ML-r2SCAN with HSE06 band edges gives a carbon-for-nitrogen substitution (C<sub>N</sub>) in Mg<sub>2</sub>SbN<sub>3</sub> (Cmc2<sub>1</sub>, No. 36) (remark: further charges may be stable) an acceptor ionization energy (0/−) of 1.6 eV.
ML-r2SCAN+rVV10 predicts that monolayer SnO on Au(110) has a rigid work of separation of 1.2 J/m2.
ML-HSE06+SOC predicts that In0.625Ga0.375Sb/AlSb on GaSb(001) (remark: this method failed a lab check) has an E<sub>v</sub>(first layer) - E<sub>v</sub>(second layer) of 0.6 eV.
ML-r2SCAN+U predicts that Na4Cd3Ni3Se2O14 (R-3m) has an electron effective mass of 0.4 m0.
ML-r2SCAN+U gives Bi<sub>3</sub>Mn(PO<sub>4</sub>)<sub>4</sub> (R3m, No. 160) an enthalpy of formation of -2.1 eV per atom.
ML-r2SCAN+rVV10 gives amorphous Mo56Si35La9 oxide (remark: a learned potential made the glass) a gravimetric density of 4.1 g/cm³.
ML-DD-RSH-CAM gives an antimony-for-selenium substitution (Sb<sub>Se</sub>) in CuMg<sub>2</sub>AlSe<sub>4</sub> (I-42m, No. 121) (remark: further charges may be stable) an acceptor ionization energy (0/−) of 2.3 eV.
ML-DFT-r2SCAN predicts that ThFe5Al3 (R3m) has an estimated band-gap energy of 0.0 eV.
ML-r2SCAN with hybrid band edges predicts that amorphous Zr<sub>0.7</sub>Ta<sub>0.3</sub>O<sub>2.15</sub>/AlGaAs<sub>2</sub> (remark: a learned potential made the glass; this method failed a lab check) has a conduction band offset (insulator minus the semiconductor) of 0.7 eV.
ML-DFT-r2SCAN predicts that Mg<sub>4</sub>Pt<sub>5</sub>In (001) (P4/mmm, No. 123) has a surface energy per unit area of 1.4 J/m2.
ML-r2SCAN+rVV10 gives a-In<sub>0.52</sub>Sn<sub>0.25</sub>Sr<sub>0.18</sub>Si<sub>0.05</sub>O<sub>x</sub> (remark: a learned potential made the glass) a gravimetric density of 6.1 g/cm³.
ML-DFT-r2SCAN gives amorphous Al40Ca36Si24 oxynitride with 31% N (remark: a learned potential made the glass) a static dielectric constant of 10.
ML-PBEsol+SOC predicts that LuScAu6 (Pmmn) has an electron-phonon resistivity at 300 K of 16 μΩ-cm.
ML-DFT-r2SCAN predicts that CoPtBe2 (Fm-3m) has a plasma energy of 5.9 eV.
ML-r2SCAN+rVV10 with HSE06 band edges predicts that Pm-3n Nb3Te(100) on P21/m In6S7(001) (remark: this method failed a lab check) has a Schottky barrier height for electrons of 0.1 eV.
ML-DFT-r2SCAN gives B<sub>2</sub>AlN<sub>3</sub> (100) (Cmc2<sub>1</sub>, No. 36) an IP of 6.4 eV.
ML-HSE06+SOC predicts that Ga<sub>0.75</sub>In<sub>0.25</sub>As/Zn<sub>0.8125</sub>Cd<sub>0.1875</sub>S<sub>0.5625</sub>Se<sub>0.4375</sub> (substrate: GaAs(001)) (remark: this method failed a lab check) has an E<sub>v</sub>(first layer) - E<sub>v</sub>(second layer) of 1.2 eV.
ML-DFT-HSE06 predicts that MgNb<sub>4</sub>Se<sub>8</sub> (C2, No. 5) has an estimated band-gap energy of 0.0 eV.
ML-r2SCAN+rVV10 gives Fm-3m NiSi2(110) on R-3 NaPO3(0001) (remark: this method failed a lab check) an interface separation energy of 0.3 J/m2.
ML-r2SCAN, quasi-harmonic to first order gives MgSe (F-43m, No. 216) an average linear CTE at 300 K (r2SCAN) of 6 ppm/°C.
ML-r2SCAN+rVV10 with HSE06 band edges gives Sb<sub>2</sub>S<sub>3</sub>(100) (Pnma) on a Cu<sub>2</sub>ZnSnS<sub>4</sub>(100) (I-4) substrate an E<sub>v</sub>(film) - E<sub>v</sub>(substrate) of -0.3 eV.
ML-DFT-r2SCAN gives CsFeO<sub>2</sub> (Ima2, No. 46) a lattice contribution to the thermal conductivity at 300 K (directional average, single isotope per element, r2SCAN + BTE) of 1.7 W/m·K.
an ML model of the study of adsorption in HSE06+D4 (starting from r2SCAN's structures) predicts that ScGa<sub>2</sub> (211) (Pa-3, No. 205) has a HSE06-D4 E<sub>ad</sub> of O of -2.0 eV.
ML-DFT-r2SCAN gives YSc on amorphous ZrO2 with 4.5 O/nm² between them (remark: a learned potential made the glass; this method failed a lab check) a Φ<sub>m</sub>,eff of 3.5 eV.
ML-DFT-r2SCAN predicts that RbCoZrS<sub>3</sub> (P2<sub>1</sub>/m, No. 11) (remark: without LO-TO splitting) has a highest phonon wavenumber at q = 0 (without LO–TO splitting) of 360 cm^-1.
an ML model of the study of adsorption in HSE06+D4 (starting from r2SCAN's structures) gives YBO<sub>3</sub> (10-14) (R-3c, No. 167) a ΔE<sub>ads</sub>(H<sub>2</sub>O) at the HSE06-D4 level of -1.0 eV.
an ML model of a dielectric-dependent hybrid+SOC predicts that CaTiO<sub>3</sub>/AgNbO<sub>3</sub> (substrate: LaAlO<sub>3</sub>(001)) (remark: this method failed a lab check) has an E<sub>v</sub>(first layer) - E<sub>v</sub>(second layer) of -1.1 eV.
ML-r2SCAN+U predicts that SrAlSbO<sub>5</sub> (C2/c, No. 15) (remark: without LO-TO splitting) has a highest phonon wavenumber at q = 0 (without LO–TO splitting) of 860 cm^-1.
ML-r2SCAN+U+rVV10 predicts that FeSb<sub>2</sub>O<sub>3</sub>I<sub>2</sub> (P-1, No. 2) has an enthalpy of formation of -1.1 eV per atom.
ML-HSE06 on a learned potential's paths gives migration of the copper vacancy in CuLuO<sub>2</sub> (R-3m, No. 166) (ion charge: 1, path: the easiest) an activation barrier for hopping of 1.4 eV.
ML-r2SCAN with HSE06 band edges predicts that a gallium-for-titanium substitution (Ga<sub>Ti</sub>) in Ca<sub>4</sub>TiN<sub>4</sub> (P-1, No. 2) (at the allowed chemical potentials that minimize its formation energy) (remark: further charges may be stable) has a defect formation energy E^f for a mid-gap Fermi level of 0.7 eV.
ML-r2SCAN+rVV10 with HSE06 band edges predicts that Cmc21 SrBi2Ta2O9(110) on P21/m HfSe3(001) has an E<sub>v</sub>(film) - E<sub>v</sub>(substrate) of -1.2 eV.